Approximate values from a learned model (not simulated directly).

When the (100) surface of Ge2Te3 (space group #14) is calculated with ML-r²SCAN+rVV10, the ionization potential is 5.16 eV. We ran ML-HSE06 on MoV2S7 (space group #14) and found that its predicted band gap is 1.08 eV. When amorphous ZnO-Sc2O3 (29.9 mol% Sc2O3, balance ZnO) is calculated with ML-r²SCAN+rVV10 (remark: a learned potential made the glass), the Young's modulus is 110 GPa. We ran ML-r²SCAN on N solute in Pd at 500 K and found that its free energy of segregation to grain boundaries is -0.39 eV. We ran ML-r²SCAN on YC2 on CdZnTe2(001) and found that its interface energy is -0.53 J/m². We ran ML-r²SCAN on the (010) surface of Cs4(CN)F3 (space group #8) and found that its surface energy is 0.20 J/m². When a ScPd/β-Ga2O3(100) Schottky junction is calculated with ML-r²SCAN with HSE06 band edges (remark: this method failed a lab check), the electron barrier is 0.05 eV. When the (101) surface of Li2O2 (space group #58) is calculated with an ML model of the study of adsorption in HSE06+D4 (starting from r²SCAN's structures), the adsorption energy of H2O by HSE06+D4 is -0.93 eV.